Crystal  Functional  Remark  Effective work function [eV]
MnZr gate electrode on a-Al$_2$O$_3$  ML-r2SCAN  a learned potential made the glass; this method failed a lab check  3.60
Be3Mo on amorphous HfO2  ML-r2SCAN  a learned potential made the glass; this method failed a lab check  3.66